Estimates for ideal, clean interfaces

{"formula": "P21/c Pb2O3(100) on F-43m InSb(110)", "xc": "ML-r2SCAN+rVV10", "work of separation [J/m2]": 0.64}
{"formula": "film of cubic V₃Ge(100) on monoclinic TaSb₂(101̄)", "xc": "ML-r2SCAN+rVV10", "work of separation [J/m2]": 2.26}
{"formula": "film of antiperovskite Ti₃AlN(100) on cubic Si(100)", "xc": "ML-r2SCAN+rVV10", "remark": "this method failed a lab check: work of separation", "work of separation [J/m2]": 2.48}
{"formula": "film of orthorhombic InS(100) on TiSi2-type RuAl₂(001)", "xc": "ML-r2SCAN+rVV10", "work of separation [J/m2]": 1.31}
{"formula": "film of rhombohedral Cs₂O(101̄4) on cubic CsPbCl₃(110)", "xc": "ML-r2SCAN+rVV10", "work of separation [J/m2]": 0.71}
{"formula": "film of cubic Nb₃Sn(111) on rhombohedral Y₂C(0001)", "xc": "ML-r2SCAN+rVV10", "work of separation [J/m2]": 2.41}
{"formula": "P63/mmc Zr(10-11) on Fd-3m LiZn(100)", "xc": "ML-r2SCAN+rVV10", "work of separation [J/m2]": 2.38}
{"formula": "film of hcp Os(101̄1) on grossite CaAl₄O₇(110)", "xc": "ML-r2SCAN+rVV10", "remark": "this method failed a lab check: work of separation", "work of separation [J/m2]": 1.94}
{"formula": "film of tetragonal CuMnAs(100) on hexagonal NbSe₂(0001)", "xc": "ML-r2SCAN+rVV10", "work of separation [J/m2]": 1.1}
{"formula": "In(101) on Sr2TiO4(001) (K2NiF4 structure)", "xc": "ML-r2SCAN+rVV10", "remark": "this method failed a lab check: a work of adhesion's change between two substrates", "work of separation [J/m2]": 0.72}
{"formula": "film of orthorhombic AuSn₄(110) on cubic BaZrO₃(100)", "xc": "ML-r2SCAN+rVV10", "remark": "this method failed a lab check: work of separation", "work of separation [J/m2]": 0.71}
{"formula": "film of B2 VTc(100) on tetragonal CsN₃(101)", "xc": "ML-r2SCAN+rVV10", "remark": "this method failed a lab check: work of separation", "work of separation [J/m2]": 0.94}
{"formula": "film of orthorhombic FeAl₃Si₂(001) on fcc Al(110)", "xc": "ML-r2SCAN+rVV10", "work of separation [J/m2]": 2.19}
{"formula": "film of orthorhombic ZrPtGe(001) on orthorhombic AuSn₄(010)", "xc": "ML-r2SCAN+rVV10", "work of separation [J/m2]": 2.16}
{"formula": "film of cubic YSe(100) on tetragonal Sr₂TiO₄(001)", "xc": "ML-r2SCAN+rVV10", "remark": "this method failed a lab check: work of separation", "work of separation [J/m2]": 1.45}
{"formula": "film of tetragonal AgInS₂(101) on cubic RbCaF₃(110)", "xc": "ML-r2SCAN+rVV10", "work of separation [J/m2]": 0.87}
{"formula": "film of cubic K₂Se(111) on rhombohedral InSe(0001)", "xc": "ML-r2SCAN+rVV10", "work of separation [J/m2]": 0.2}
{"formula": "Cu3Au(111) on Ga2O3(11−20) (corundum structure)", "xc": "ML-r2SCAN+rVV10", "remark": "this method failed a lab check: a work of adhesion's change between two substrates", "work of separation [J/m2]": 1.17}
{"formula": "P63/mmc Ta4AlC3(0001) on Fm-3m Th(110)", "xc": "ML-r2SCAN+rVV10", "work of separation [J/m2]": 3.22}
{"formula": "film of rhombohedral Ni₃Se₂(101̄1) on CrB-type TaB(111)", "xc": "ML-r2SCAN+rVV10", "work of separation [J/m2]": 2.53}
{"formula": "I4/mcm CuAl2(211) on P-3m1 Sc2C(10-10)", "xc": "ML-r2SCAN+rVV10", "work of separation [J/m2]": 2.59}
{"formula": "film of rhombohedral Bi(011̄5) on hexagonal C(0001)", "xc": "ML-r2SCAN+rVV10", "work of separation [J/m2]": 0.28}
{"formula": "film of hexagonal Co(101̄0) on orthorhombic BaGeO₃(001)", "xc": "ML-r2SCAN+rVV10", "remark": "this method failed a lab check: work of separation", "work of separation [J/m2]": 0.75}
{"formula": "film of cubic ScSb(100) on rhombohedral PtTe(0001)", "xc": "ML-r2SCAN+rVV10", "work of separation [J/m2]": 0.53}